{"compound": "Sc₆MnS₂", "space_group": "No. 189", "method": "ML-DFT-r2SCAN", "volume per atom [Å³/atom]": 19.5}
{"compound": "LaV3O9", "space_group": "Cc", "method": "ML-DFT-r2SCAN", "predicted dE_g^dir/d ln V [eV]": -0.27}
{"compound": "Pb₂Se₅", "space_group": "No. 12", "method": "ML-HSE06+D3", "predicted smallest direct gap [eV]": 0.93}
{"compound": "Th6Cd5Ge4O30", "space_group": "C2/m", "method": "ML-r²SCAN shifted to the HSE06 gap", "long-wavelength refractive-index anisotropy": 0.080}